Machine-learning estimates, not calculations

When fluorite-type NiSi2 (111) grown on cubic NbC (100) is calculated with ML-r²SCAN+rVV10, the work of separation is 2.12 J/m².
We ran ML-r²SCAN+rVV10 on hexagonal MgB2 (10-10) grown on zircon-type HfSiO4 (110) (remark: this method failed a lab check: work of separation) and found that its work of separation is 1.75 J/m².
When cubic CoSi2 (111) grown on cubic LaSn3 (111) is calculated with ML-r²SCAN+rVV10, the work of separation is 2.18 J/m².
We ran ML-r²SCAN+rVV10 on cubic V3Ge (100) grown on cubic BaMoO3 (100) and found that its work of separation is 3.22 J/m².
We ran ML-r²SCAN+rVV10 on P4/mmm Sr2Nb5O9(001) on I41/amd YSi2(001) and found that its work of separation is 1.54 J/m².
We ran ML-r²SCAN+rVV10 on C15 LuIr2 (110) grown on rhombohedral SbI3 (01-12) (remark: this method failed a lab check: work of separation) and found that its work of separation is 2.12 J/m².
When the Al3Sc (111)–TiSi2 (010) (C54 type) interface is calculated with ML-r²SCAN+rVV10 (remark: this method has passed no lab check, and failed one on pairs that react), the work of separation is 2.68 J/m².
We ran ML-r²SCAN+rVV10 on cubic Nb3Ge (111) grown on tetragonal CoSn2 (100) and found that its work of separation is 2.97 J/m².
We ran ML-r²SCAN+rVV10 on P63/mmc ScTe(10-13) on R-3m RbYS2(0001) (remark: this method failed a lab check: work of separation) and found that its work of separation is 0.21 J/m².
We ran ML-r²SCAN+rVV10 on P6/mmm ScB2(0001) on Pm-3m TbHg(111) and found that its work of separation is 3.99 J/m².
We ran ML-r²SCAN+rVV10 on tetragonal TiGa3 (112) grown on trigonal BaSb2O6 (10-12) (remark: this method failed a lab check: work of separation) and found that its work of separation is 1.84 J/m².
We ran ML-r²SCAN+rVV10 on monoclinic Pt3Si (11-1) grown on hexagonal AlN (11-20) (remark: this method failed a lab check: work of separation) and found that its work of separation is 2.57 J/m².
We ran ML-r²SCAN+rVV10 on cubic TiN (100) grown on tetragonal AlInAs2 (100) [zincblende (110)] (remark: this method failed a lab check: work of separation) and found that its work of separation is 0.79 J/m².
When P-3m1 PtTe2(0001) on Fm-3m RbI(110) is calculated with ML-r²SCAN+rVV10 (remark: this method failed a lab check: work of separation), the work of separation is 0.23 J/m².
We ran ML-r²SCAN+rVV10 on hexagonal Co (0001) grown on marcasite-type CuSe2 (101) and found that its work of separation is 2.35 J/m².
When cubic YSe (100) grown on cubic LaMg2 (110) is calculated with ML-r²SCAN+rVV10, the work of separation is 1.08 J/m².
We ran ML-r²SCAN+rVV10 on the Hf (0001)–MnP-type NiSi (210) interface (remark: this method has passed no lab check, and failed one on pairs that react) and found that its work of separation is 3.84 J/m².
We ran ML-r²SCAN+rVV10 on tetragonal NbTe4 (110) grown on bcc Ta (110) and found that its work of separation is 2.57 J/m².
When fluorite ThO2 (111) grown on chalcopyrite CaGeN2 (110) is calculated with ML-r²SCAN+rVV10, the work of separation is 1.23 J/m².
We ran ML-r²SCAN+rVV10 on tetragonal Hf3Ge2 (110) grown on η′-Cu6Sn5 (100) and found that its work of separation is 2.91 J/m².
When cubic YPd3 (110) grown on cubic HfO2 (110) is calculated with ML-r²SCAN+rVV10 (remark: this method failed a lab check: work of separation), the work of separation is 1.6 J/m².
When P63/mmc Zr(10-11) on Fm-3m Rh2P(111) is calculated with ML-r²SCAN+rVV10, the work of separation is 3.91 J/m².
When P63/mmc Cd(0001) on Fd-3m ZrMo2(110) is calculated with ML-r²SCAN+rVV10, the work of separation is 2.77 J/m².
When hexagonal Tc (0001) grown on cubic InP (111)A is calculated with ML-r²SCAN+rVV10 (remark: this method failed a lab check: work of separation), the work of separation is 3.25 J/m².